Predictions of a model fitted to DFT for known or invented materials

We ran ML-r2SCAN meta-GGA on ZnCePN (R-3m, No. 166) and found that its effective mass (holes) is 0.91 m₀.
When CsLiCeS3 (P21/m) is calculated with ML-r2SCAN+rVV10, the effective mass (holes) is 3.7 m₀.
We ran ML-r2SCAN+rVV10 on MoSeO (P-3m1, No. 164) and found that its effective mass (holes) is 1.02 m₀.
When Hg2TlYK2Cl10 (P3m1, No. 156) is calculated with ML-r2SCAN+rVV10, the effective mass (holes) is 2.61 m₀.
We ran ML-r2SCAN+U+rVV10 on MnLi3Na3Br8 (R-3m, No. 166) and found that its effective mass (holes) is 2.39 m₀.
We ran ML-r2SCAN+U on zinc molybdate (C2/c, No. 15) and found that its effective mass (holes) is 2.34 m₀.
When MnTlNaI4 (I-4, No. 82) is calculated with ML-r2SCAN+U+rVV10, the effective mass (holes) is 2.22 m₀.
We ran ML-r2SCAN+rVV10 on C2H4Cu2N2O6S (P21/c) and found that its effective mass (holes) is 9.4 m₀.
When BiPrI6 (C2, No. 5) is calculated with ML-r2SCAN+rVV10, the effective mass (holes) is 1.59 m₀.
When YSrBaSbO6 (P222, No. 16) is calculated with ML-r2SCAN meta-GGA, the effective mass (holes) is 3.3 m₀.
We ran ML-r2SCAN meta-GGA on La2Ti4Zn3Sb4O20 (P-1) and found that its effective mass (holes) is 3.3 m₀.
We ran ML-r2SCAN+U on KMn4P3O12 (Pnma, No. 62) and found that its effective mass (holes) is 11.4 m₀.